Estimated by a model fitted to DFT

Task: estimate the estimated r2SCAN result for Co migration by the vacancy mechanism in SiC (F-43m) (3C, on Si's site, paired with a vacancy of Si, charge +2).
Answer: migration barrier 5.25 eV